ML-r2SCAN+rVV10 gives non-crystalline Hf24.9Ge6.7Bi2O66.3 (remark: a learned potential made the glass) a material density of 8.38 g cm⁻³.
ML-r2SCAN meta-GGA gives a dilute Zn impurity in titanium (Ti) (P63/mmc) an enthalpy of solution from the pure element of -0.25 eV.
ML-HSE06 hybrid DFT gives a magnesium-on-fluorine antisite in MgCaNa2F6 (P21/c) (remark: further charges may be stable) a transition level ε(0/-) measured from the VBM of 8.06 eV.
ML-r2SCAN meta-GGA gives ScDy2Ge2 (P4/mbm) a ΔHf of -0.93 eV atom⁻¹.
ML-r2SCAN meta-GGA gives Sc2Cr3Si4 (I4mm) a Drude plasma frequency of 1.56 eV.
ML-r2SCAN+rVV10 predicts that amorphous Si81H14C5 at 3.318 g/cm³ (remark: a learned potential made the glass) has a formation energy per atom of 0.31 eV atom⁻¹.
ML-r2SCAN meta-GGA predicts that a neutral vacancy on the silver sublattice in AlAg (C2/m) (in the silver-rich limit) has a ΔEf of 0.67 eV.
ML-r2SCAN meta-GGA predicts that Er3Si5/Ga2AsSb(110) has an interface energy per unit area of 0.05 J m-2.
ML-r2SCAN meta-GGA predicts that a Mo2W3Nb(332) slab (Imma) has a work function of 4.20 eV.
ML-GW (G₀W₀@r2SCAN) gives Mo2K3Fr3H16 (P63/mmc) a predicted band gap of 3.38 eV.
ML-r2SCAN meta-GGA predicts that a V2Ta6MgB12(015) slab (Immm) has a work function of 4.41 eV.
ML-r2SCAN+rVV10 predicts that WO2(100) with a Pt(001) overlayer (remark: this method failed a lab check) has a work of separation (WoS) of 2.22 J m-2.
an ML model of the study of adsorption in HSE06 (starting from r2SCAN's structures) predicts that the (210) surface of ScRhGe (Pnma) has a hydrogen adsorption energy calculated with the HSE06 hybrid functional of -0.77 eV.
ML-r2SCAN meta-GGA predicts that VAuS2 (P-6m2) has a ΔHf of -0.81 eV atom⁻¹.
ML-r2SCAN+rVV10 with HSE06 band edges gives Pnma Ca2Si(001)/P42/mnm TiO2(110) a ΔEv (film relative to the substrate) of 3.05 eV.
ML-r2SCAN meta-GGA gives HoAs4 (P4/mbm) a ΔHf of -0.55 eV atom⁻¹.
an ML model of a dielectric-dependent hybrid + spin-orbit coupling gives the junction between PbTiO3 and K0.5Na0.5SbO3, coherently strained to (001)-oriented Na0.5Ag0.5NbO3 (remark: this method failed a lab check) a ΔEc (second layer relative to the first layer) of -1.78 eV.
ML-r2SCAN meta-GGA predicts that YThH12Ru2 (P-1) has an electron effective mass m* of 1.47 m_0.
ML-r2SCAN meta-GGA predicts that Sr3SnOSe4 (Pnma) has an electron effective mass m* of 0.41 m_0.
ML-r2SCAN meta-GGA predicts that the (10-2) surface of Sc6AsSe2 (P21/c) has a specific surface energy of 1.05 J m-2.
ML-r2SCAN+rVV10 predicts that Tl2YInI6 (R3) has an electron effective mass m* of 1.32 m_0.
ML-r2SCAN meta-GGA predicts that Al2CdSiO6 (C2) has a predicted band gap of 3.70 eV.
ML-r2SCAN meta-GGA predicts that a Fe9Nb2Ta(11-20) slab (P3m1) has a specific surface energy of 2.72 J m-2.
ML-r2SCAN+rVV10 predicts that Fm-3m LaTe(100) with a P6/mmm MgB2(10-11) overlayer (remark: this method failed a lab check) has a work of interfacial separation of 1.31 J m-2.